A fitted model's guesses for known or invented materials (not calculations)

With ML-r2SCAN meta-GGA, we obtain for the amorphous SiO2/HfO2 interface modified by an oxide layer of 75 at.% Te and 25 at.% Cs on a cation basis (remark: a learned potential made the glass; this method failed a lab check; the HfO2 is largely crystalline) a threshold voltage shift of -1.27 V.